Machine-learning estimates, not calculations

BN (F-43m), O on N's site next to interstitial Na | ML-estimated DFT-HSE06 | binding energy (positive if they attract) (Fermi level at mid-gap): -1.13 eV
C (Fd-3m), Bi migration by the interstitial mechanism, diamond-cubic, charge +3 | ML-DFT-r2SCAN | migration barrier: 4.91 eV
InP, titanium–phosphorus defect pair (Ti_In–P_In) | surrogate DFT-HSE06 | binding energy (positive if they attract) (between neutral defects): 0.31 eV
bixbyite In2O3 (Ia-3), Ca on In's site next to Ge on In's site | ML-predicted DFT-HSE06 | binding energy (positive if they attract) (between neutral defects): 2.54 eV
monoclinic HfO₂, vacancy–sodium defect pair (v_Hf–Na_Hf) | surrogate DFT-HSE06 (remark: shallow levels aren't counted) | transition level above valence band (0/-1): 0.98 eV
bixbyite Y₂O₃, cadmium–aluminum defect pair (Cd_Y–Al_Y) | ML-predicted DFT-HSE06 (remark: shallow levels aren't counted) | transition level above valence band (+1/0): 1.12 eV
m-ZrO₂, phosphorus–niobium defect pair (P_O–Nb_Zr) | ML-DFT-HSE06 (remark: shallow levels aren't counted) | transition level above valence band (+8/+6): 1.25 eV
α-quartz SiO₂ (P3₂21, No. 154), carbon–silver defect pair (Cᵢ–Ag_Si) | ML-predicted DFT-HSE06 | binding energy (positive if they attract) (Ag_Si(-3) + C_i(0) → Ag_Si–C_i(-3)): 1.18 eV
monoclinic Ga₂O₃, copper–cadmium defect pair (Cu_Ga–Cd_Ga) | estimated DFT-HSE06 (remark: shallow levels aren't counted) | transition level above valence band (0/-1): 1.21 eV
β-Si₃N₄ (P6₃/m, No. 176), zirconium–arsenic defect pair (Zr_Si–As_N) | surrogate DFT-HSE06 | binding energy (positive if they attract) (As_N(0) + Zr_Si(-2) → As_N–Zr_Si(-2)): 0.75 eV
rutile TiO₂, hydrogen–chlorine defect pair (Hᵢ–Clᵢ) | ML-predicted DFT-HSE06 (remark: shallow levels aren't counted) | transition level above valence band (+2/+1): 2.08 eV
GaAs, phosphorus–beryllium defect pair (P_Ga–Be_Ga) | ML-estimated DFT-HSE06 | binding energy (positive if they attract) (Be_Ga(-1) + P_Ga(+2) → Be_Ga–P_Ga(+1)): 0.53 eV